formula  symmetry  theory  minimum plasma frequency [eV]
orthorhombic Sn2In4La15As6  Cmce  ML-r2SCAN+rVV10  0.94
CaScSn  P4/nmm  ML-r²SCAN  0.64
hexagonal Nb3MnSe6  P6322  ML-r²SCAN  1.19
monoclinic CrCs3Cl7  P21/c  ML-r2SCAN+U+rVV10  0.27
tetragonal Zn4Pd3  I4/mmm  ML-r²SCAN  5.82
Hf3Ta6Ti2Tc4Sb5  I-4m2  ML-r2SCAN+rVV10  1.93
Al28Co3Ge2W3N6  P-6  ML-r²SCAN  1.26
tetragonal Tl2Pd6B  P4/mmm  ML-r²SCAN  3.40
orthorhombic Sn2CoMg8  Immm  ML-r²SCAN  2.85
tetragonal CrCu3Ti2  P4mm  ML-r²SCAN  1.68
Ba5Mg18Al30Hg12  Immm  ML-r²SCAN  2.15
monoclinic BiZnMn2  C2/c  ML-r²SCAN  2.27
tetragonal PtLaNi6  P4/mmm  ML-r²SCAN  3.23
hexagonal Ir3Sc2Si  P63/mmc  ML-r²SCAN  2.56
CeYNi4As4Pd4  I4/mmm  ML-r²SCAN  2.22
Zn4Co2Rh  R-3m  ML-r²SCAN  3.13
tetragonal Ga3NiCa  I-4m2  ML-r²SCAN  5.09
orthorhombic W3Pt4Co2AlHf12  Amm2  ML-r²SCAN  1.56
YPd2Ge2  I4/mmm  ML-r²SCAN  4.79
Ti8Y3Se  P4/mmm  ML-r²SCAN  1.40
orthorhombic Al3Ga8Ba3  Immm  ML-r²SCAN  3.43
ErRh3Ga2  Imma  ML-r²SCAN  2.82
tetragonal Hf5GeB2  I4/mcm  ML-r²SCAN  2.42
monoclinic RhNiBa3  C2/m  ML-r²SCAN  1.62
tetragonal Pt3Ga3Al2  P4/m  ML-r²SCAN  4.33
orthorhombic AuRh2Y2  Immm  ML-r²SCAN  3.48
tetragonal Au4Ir4LaCa  P4/mmm  ML-r²SCAN  2.60
orthorhombic AlZrTi  Pnma  ML-r²SCAN  1.68
hexagonal Rh6CaSiP3  P-6m2  ML-r²SCAN  2.93
tetragonal Pt4YCa2Ge3  P-4m2  ML-r²SCAN  2.91
La8InSb2  Imm2  ML-r²SCAN  1.58
monoclinic Au3PtMg6  P21/m  ML-r²SCAN  5.23